Surrogate-model predictions

estimated r2SCAN+rVV10 gives P6_3/mmc Pr(0001) deposited on R-3c CaCO3(0001) (remark: this method failed a lab check: work of separation) an interface separation energy of 1 J/m^2.